Estimates, from a fitted model

For each compound: ML-estimated Debye temperature θ_D [K]; ML-estimated bulk modulus [GPa]; ML-estimated tensile modulus [GPa]; ML-estimated coefficient of thermal conductivity [W/(cm K)]
cadmium yttrium antimonide Cd2.98Y0.02Sb2 | 146 45 34.7 0.0090
yttrium indium carbide YIn3C3 | 392 110 177 0.090
Hf-Ni-Ag compound HfNi2Ag | 292 160 162 0.434
calcium silver lead selenide CaAg2PbSe4 (#40) | 160 45 41.7 0.00430
Y-Rh-Au compound YRhAu | 234 130 127 0.193
Dy-Ce compound Dy0.96Ce0.04 | 175 41 58 0.078
Nb4.77Te3.6S0.4 | 256 90 116 0.0318
Zr-Tb compound Zr0.9Tb0.1 | 253 80 93 0.116
vanadium silver sulfide VAgS2 | 251 80 84 0.0091
LuFe12 | 401 140 194 0.198
Hf0.05Ti0.95Ni0.72Bi1.91 | 196 80 88 0.056
Y4H4Ir | 305 75 96 0.0416
Ce-Fe-Ni compound CeFe2Ni2 | 258 110 100 0.161
Y-Al compound Y3Al | 263 52 74 0.084
Gd-Ti-Sn compound GdTi6Sn6 (#191) | 348 100 152 0.075
Ba3ZnO0.96Se0.04 | 157 27 34.0 0.0261
CoBrO | 220 32 48.1 0.058
MnFeSe2ClO6 | 297 45 60 0.0211
SrCo2Sn2I2Cl12 | 155 14 19.2 0.0061
lutetium molybdenum germanide LuMo6Ge6 | 462 180 276 0.079
tin indium telluride Sn0.69In0.31Te | 188 36 54 0.0115
MgYRu | 262 78 90 0.145
BaHoCoCuO5 | 382 110 164 0.0317
hafnium magnesium oxide Hf4Mg2O (#227) | 274 120 155 0.126